Estimated by a model fitted to DFT

4H-SiC, Se_C-Be_i complex
functional: ML-HSE06
binding energy (positive if they attract) (Fermi level at the valence band's top): -1.74 eV